Values estimated by a neural network for known or invented materials (not simulated directly):

We ran ML-r2SCAN with HSE06 band edges on N on Mn's site in MnFe4NSe4 (P2/c) (remark: further charges may be stable) and found that its charge-state transition level (0/-1) referenced to the VBM is 0.80 eV. We ran ML-HSE06 hybrid DFT on Al on the Si site in calcium magnesium metasilicate (C2/c, monoclinic) (remark: further charges may be stable) and found that its charge-state transition level (0/-1) referenced to the VBM is 1.40 eV. When a Ba-on-Ga antisite in Ba₂Ga₂O₅ (C2/m, monoclinic) is calculated with ML-r2SCAN with HSE06 band edges (remark: further charges may be stable), the charge-state transition level (0/-1) referenced to the VBM is 1.64 eV. We ran ML-HSE06 hybrid DFT on interstitial N in Zn4SiN4 (Pbca) (remark: further charges may be stable) and found that its charge-state transition level (0/-1) referenced to the VBM is 1.69 eV. We ran ML-r2SCAN with HSE06 band edges on N on the O site in brownmillerite dicalcium aluminate (remark: further charges may be stable) and found that its charge-state transition level (0/-1) referenced to the VBM is 1.94 eV. When Mg on the As site in RbGe₃As₃ (Pnma, orthorhombic) is calculated with ML-HSE06 hybrid DFT (remark: further charges may be stable), the charge-state transition level (0/-1) referenced to the VBM is 0.27 eV. We ran ML-HSE06 hybrid DFT on Sb on the Sn site in tin(IV) fluoride (I4/mmm, tetragonal) (remark: further charges may be stable) and found that its charge-state transition level (0/-1) referenced to the VBM is 4.86 eV. When Ti on the Mg site in K₂MgH₄ (I4/mmm, tetragonal) is calculated with ML-HSE06 hybrid DFT (remark: further charges may be stable), the charge-state transition level (0/-1) referenced to the VBM is 4.46 eV. When interstitial P in InScP2 (I-42d) is calculated with ML-r2SCAN with HSE06 band edges (remark: further charges may be stable), the charge-state transition level (0/-1) referenced to the VBM is 1.23 eV. When Ba on the Sr site in Sr₂Zr₃O₈ (C2/m, monoclinic) is calculated with ML-r2SCAN with HSE06 band edges (remark: further charges may be stable), the charge-state transition level (0/-1) referenced to the VBM is 5.43 eV. When I on Se's site in CsSnSe3 (P-1) is calculated with ML-HSE06 hybrid DFT (remark: further charges may be stable), the charge-state transition level (0/-1) referenced to the VBM is 1.55 eV. We ran ML-DD-RSH-CAM on O on the Se site in CdGaSbSe (R3m, rhombohedral) (remark: further charges may be stable) and found that its charge-state transition level (0/-1) referenced to the VBM is 1.22 eV.